A fitted model's guesses for materials that may not exist (not calculations):

Crystal; Space group; Theory; Estimated energy band gap [eV]
AgGaO2; P2/m; ML-DD-r2SCANH with spin-orbit coupling; 2.44